Neural-network predictions for real and hypothetical materials.

We ran ML-DFT (r2SCAN) on the (001) surface of LaHfSb (P4/nmm) and found that its specific surface energy is 0.64 J/m^2. When amorphous Si63La37 oxide is calculated with ML-DFT (r2SCAN) (remark: a learned potential made the glass), the predicted band gap including tail states is 4.56 eV.